Values estimated by a neural network for materials that may not exist (not first-principles results).

Crystal, Symmetry, System, Theory, Remark, Result
a-Ag8As14S78 (at.%), -, -, ML-r²SCAN+rVV10, a learned potential made the glass, density 2.95 g cm⁻³
NbCu3Se2S2, Cmm2, T = 300 K, ML-DFT (r2SCAN), -, lattice thermal conductivity without isotope scattering 5.4 W m-1 K-1